Surrogate-model predictions

At the ML-r2SCAN+rVV10 level, the N-terminated ε-TaN-type TaN(11−21)–Zr(0001) interface (remark: this method has passed no lab check, and failed one on pairs that react) shows a work of separation of 4.46 J/m².
According to ML-r2SCAN+rVV10, cubic Nb3Ge(110) deposited on face-centered cubic Ag(100) has a work of separation of 2.75 J/m².
At the ML-r2SCAN+rVV10 level, rhombohedral SrSn2As2(0001) deposited on orthorhombic Ag5SbS4(110) (remark: this method failed a lab check: work of separation) shows a work of separation of 0.45 J/m².
At the ML-r2SCAN+rVV10 level, tetragonal TiSb2(101) deposited on tetragonal AgAuF4(100) (remark: this method failed a lab check: work of separation) shows a work of separation of 2.7 J/m².
At the ML-r2SCAN+rVV10 level, rhombohedral NaHoS2(10-14) deposited on rhombohedral SnSb2Te4(0001) shows a work of separation of 0.28 J/m².
At the ML-r2SCAN+rVV10 level, hexagonal MoP(10-11) deposited on rhombohedral CuInO2(01-12) (remark: this method failed a lab check: work of separation) shows a work of separation of 1.81 J/m².
According to ML-r2SCAN+rVV10, tetragonal Pd4S(100) deposited on anosovite-type Ta3N5(001) (remark: this method failed a lab check: work of separation) has a work of separation of 2.35 J/m².
At the ML-r2SCAN+rVV10 level, the Ni2Si(101)–Hf(0001) interface (remark: this method has passed no lab check, and failed one on pairs that react) shows a work of separation of 4.46 J/m².
At the ML-r2SCAN+rVV10 level, F-43m BAs(111)B on I-42d SiO2(001) shows a work of separation of 1.46 J/m².
According to ML-r2SCAN+rVV10, rutile-type RuO2(110) deposited on tetragonal BaS3(001) (remark: this method failed a lab check: work of separation) has a work of separation of 1.28 J/m².
At the ML-r2SCAN+rVV10 level, P4/mmm Ba2Nb5O9(001) on Fm-3m Ni(110) shows a work of separation of 2.03 J/m².
At the ML-r2SCAN+rVV10 level, hexagonal CaP(10-10) deposited on orthorhombic MoO3(100) shows a work of separation of 1.58 J/m².